None of the values below was calculated or measured; each is a machine-learned estimate of what the named method would yield. Some random noise has been added.

For a carbon–scandium defect pair (C_F–Sc_Ca) in fluorite CaF2, we find the ML-hybrid DFT (HSE06) complex binding energy for neutral pair from neutral constituents (positive = bound) to be about 4.5 eV.
The binding energy E_b for neutral pair from neutral constituents (isolated defects minus complex) for Ba replacing La neighboring a Pd interstitial in hexagonal lanthana, according to ML-hybrid DFT (HSE06), is 3.7 eV.
Evaluating the dopant segregation energy (best interface site relative to the semiconductor interior, negative if the interface is preferred) for a substitutional nitrogen atom at an interface site in the pentatitanium trisilicide/germanium(110) stack (remark: an idealized interface) with ML-DFT (r2SCAN) gives -3.88 eV.
Within the ML-hybrid DFT (HSE06) approximation, the complex binding energy (neutral defects, energy released on pairing) for a substitutional sulfur impurity at the oxygen site neighboring a substitutional scandium impurity at the zinc site in zinc oxide takes the value -0.55 eV.
The ML-hybrid DFT (HSE06) prediction for the complex binding energy for neutral pair from neutral constituents (> 0 is attractive) of substitutional Na on the Sn site complexed with substitutional Ni on the Sn site (NaSn–NiSn) in rutile SnO2 is 0.7 eV.
Density functional theory with ML-hybrid DFT (HSE06) puts the Eb (positive = bound) for neutral defects for silicon at the nitrogen position paired with the boron interstitial in AlN at about 5.21 eV.
The E_bind for neutral pair from neutral constituents (positive means attraction) for F on O's site next to interstitial Zr in rhombohedral LaAlO3 (R-3c), according to ML-hybrid DFT (HSE06), is -0.2 eV.
Note on the aluminum(001)/C40-structured tantalum disilicide (11-21) interface after the addition of 1.7e14 oxygen atoms per square centimetre (remark: this method has passed no lab check, and failed one on pairs that react): separation energy per unit area (after relaxation, impurity kept on the side that minimizes the energy) with ML-r2SCAN+rVV10 is 2.15 J/m².
The ML-hybrid DFT (HSE06) pairing energy for neutral pair from neutral constituents (positive if bound) for a pair made of substitutional Ru on the Si site and substitutional Nb on the Si site (RuSi–NbSi) in zinc blende Si₀.₅Ge₀.₅ (long-range-ordered alloy) is 0.9 eV.
Property: interface segregation energy (lowest-energy interface site minus semiconductor bulk site); system: scandium at an interstitial site placed at the scandium diboride-on-SiGe(100) interface (remark: an idealized interface); ML-DFT (r2SCAN) value: about -1.8 eV.
In ML-hybrid DFT (HSE06), the E_bind (neutral defects, positive = bound) associated with boron replacing zirconium complexed with vanadium replacing zirconium in O4 Si1 Zr1 (No. 141) is 5.3 eV.
As for H on Te's site next to interstitial Al in ZnTe (F-43m), the binding energy of the complex for neutral defects (> 0 is attractive) with ML-hybrid DFT (HSE06) comes out at 2.6 eV.
Property: dopant segregation energy (best interface site relative to the semiconductor interior, negative if the interface is preferred); system: an extra tungsten atom between lattice sites located at the germanium(100)/ScPd boundary (remark: an idealized interface); ML-DFT (r2SCAN) value: -2.7 eV.
For the interface between gold(111) and lithium niobate-structured lithium niobate (11-20) containing oxygen at an areal density of 8.6 nm^-2 (remark: this method failed a lab check: a work of adhesion's change between two substrates), we find the ML-r2SCAN+rVV10 impurity-modified work of separation to be 1.15 J/m².
